Predictions of a model fitted to DFT for known or invented materials

ML-r2SCAN run on AgGaCr4S8 [F-43m] finished: mean phonon frequency = 243 cm-1
ML-r2SCAN run on CaSc7Ga2SiIrO12 [P-1] finished: mean phonon frequency = 341 cm-1
ML-r2SCAN run on Sr6HfO8 [Fm-3m] finished: mean phonon frequency = 253 cm-1
ML-r²SCAN+rVV10 run on CeSiTeS3 [C2/m] finished: mean phonon frequency = 215 cm-1
ML-r2SCAN run on La6NiS2 [P-62m] finished: mean phonon frequency = 109 cm-1
ML-r2SCAN run on Sc3AgGe4PW2 [P-62m] finished: mean phonon frequency = 182 cm-1
ML-r2SCAN run on BaCuF5 [Immm] finished: mean phonon frequency = 257 cm-1
ML-r2SCAN run on La2BiInO7 [Imma] finished: mean phonon frequency = 297 cm-1